We used a machine-learned model to estimate what the named method would give for every value below; these are not calculations or measurements. Some random noise has been added.

When Ag_Ge–W_Si in zinc blende SiGe (atomically ordered alloy) is treated with ML-HSE06, the pairing energy for neutral pair from neutral constituents (positive means attraction) is 0.8 eV.
[ML-r2SCAN+rVV10] The impurity-modified work of separation for Tl(0001) deposited over Cl at an areal density of 13.4 nm^-2 on TiC(001) (remark: this method has passed no lab check, and failed one on pairs that react) is 0.49 J/m2.
Estimated interfacial work of separation for W(110) on Mo-terminated Mo₂B(001) with 13.1 P atoms per square nanometre where the two meet (remark: not checked against measurements) (ML-r2SCAN): 2.98 J/m2.
With ML-r2SCAN, the work of separation (relaxed separated slabs minus the joined interface, per unit area, with the impurity on its preferred side) for an interface holding S at a coverage of 0.25 ML between W(110) and rock salt-type TaN(110) (remark: not checked against measurements) is 1.97 J/m2.
ML-HSE06 puts the binding energy (positive if they attract) (between neutral defects) for Sc on B's site next to interstitial H in h-BN (P63/mmc) at 1.95 eV.
Checked the ML-HSE06 pairing energy (neutral pair from neutral constituents, energy released on pairing) for a $\mathrm{Cl_{S}}$-$\mathrm{Si_{Zn}}$ pair in zinc-blende ZnS (F-43m) and got 1.0 eV.
Q: What is the ML-HSE06 binding energy (positive if they attract) (between neutral defects) for the (N_i–O_Te) defect complex in cubic cadmium telluride? A: 1.19 eV.
Our ML-HSE06 estimate of the interstitial trapping energy (energy before capture minus energy after, neutral charge states throughout) for elemental silicon containing an extra Cl atom between lattice sites attached to a vacancy decorated with three B on adjacent substitutional sites is 5.4 eV.
Evaluating the relaxed separation work (lower of the values for leaving the impurity on the film or on the substrate) for CoSi₂(111) coated with Sb(0001), with 3.6 S atoms per square nanometre at the boundary (remark: this method has passed no lab check, and failed one on pairs that react) with ML-r2SCAN+rVV10 gives 0.5 J/m2.
Applied to Ag at a substitutional site neighboring Sn at a substitutional site in Ge, ML-HSE06 gives the complex binding energy for neutral pair from neutral constituents (energy cost of separating the pair) as 0.6 eV.
ML-HSE06 predicts the association energy for neutral pair from neutral constituents (energy released on pairing) for interstitial B next to interstitial W in alpha-quartz GeO2 (P3121) to be 1.04 eV.
Within ML-r2SCAN+rVV10, the film-substrate work of separation (including relaxation, with the impurity remaining on the surface where it is more stable) for a layer of Rh(111) on a substrate of OsO₂(101) with 1.1e15 atoms/cm² of N sandwiched between them (remark: this method has passed no lab check, and failed one on pairs that react) comes to 1.0 J/m2.
Entry for one P atom in place of a host Si atom at the buried interface of TaSn₂-covered Si(100) (remark: an idealized interface): ML-r2SCAN interface segregation energy = -1.1 eV.
